Machine-learning estimates (not simulated directly):

When a-(TiO2)0.906(Nb2O5)0.042(PbO)0.052 is calculated with ML-r²SCAN (remark: a learned potential made the glass), the static dielectric constant is 32.
We ran ML-r²SCAN on monoclinic K2(H6MoO6)(BrO3)2·2H2O (P21/c) and found that its effective mass of electrons is 9 m0.
We ran ML-BEEF-vdW, on RPBE's structures on the (121) tetragonal BiSb4 surface (I4/m) and found that its E_ads(N) from BEEF-vdW is 1.4 eV.
We ran ML-HSE06 on zirconium substituting for scandium (Zr(Sc)) in tetragonal scandium vanadate (ScVO4) (I41/a) (remark: further charges may be stable) and found that its (0/1+) defect level above the top of the valence band is 3.1 eV.
We ran ML-r²SCAN on tetragonal intermetallic LaSc5Al4 (P4/mmm) and found that its intraband plasma frequency is 2.8 eV.
We ran an ML model of a dielectric-dependent hybrid with spin–orbit coupling on the PbHfxTi1−xO3 (x = 0.75)/AgTaO3 heterojunction, (001) orientation, at the in-plane lattice constant of SrSnO3 (remark: this method failed a lab check) and found that its CBO (AgTaO3 − PbHf0.75Ti0.25O3) is -0.3 eV.
When Si(001) covered by ScGe, with Hf segregation is calculated with ML-r²SCAN, the interfacial energy γ is 0.5 J/m^2.
We ran ML-r2SCAN+rVV10 with HSE06 band edges on TaBO4(110) deposited on YVO4(100) and found that its VBO (TaBO4 − YVO4) is 0.3 eV.
When the PbHfO3/KxNa1−xNbO3 (x = 0.5) heterojunction, (001) orientation, at the in-plane lattice constant of NdScO3 is calculated with an ML model of a dielectric-dependent hybrid with spin–orbit coupling (remark: this method failed a lab check), the VBO (PbHfO3 − K0.5Na0.5NbO3) is 0.7 eV.
We ran ML-r2SCAN+rVV10 on a-W0.77Lu0.23O1.646N0.672 (remark: a learned potential made the glass) and found that its density (d) is 7.5 g cm⁻³.
We ran ML-r2SCAN+rVV10 on a-(TiO2)0.635(Sc2O3)0.176(SiO2)0.188 (remark: a learned potential made the glass) and found that its modulus of elasticity is 115 GPa.
When the KxAg1−xNbO3 (x = 0.5)/SrSnO3 heterojunction, (001) orientation, at the in-plane lattice constant of Sr0.5Pb0.5SnO3 is calculated with an ML model of a dielectric-dependent hybrid with spin–orbit coupling (remark: this method failed a lab check), the VBO (K0.5Ag0.5NbO3 − SrSnO3) is 0.9 eV.